Zr3Ge2 in #127 was studied in ML-r2SCAN, quasi-harmonic to first order, where its average linear CTE at room temperature (r2SCAN) equals 8.1 ppm/K.
amorphous Ge35Si11Se38Te16 was studied in ML-r2SCAN+D3 (remark: a learned potential made the glass), where its formation energy per atom equals -0.12 eV atom⁻¹.
Within ML-r2SCAN+rVV10 with HSE06 band edges, CdP2(100) (Pna21) covered by BaAu2P4(001) (Fddd) is found to have a valence band lineup (BaAu2P4 measured from CdP2) of 0.38 eV.
C10H10BiBr5N2 in #2 was studied in ML-r2SCAN, where its m_e* equals 4.4 m_0.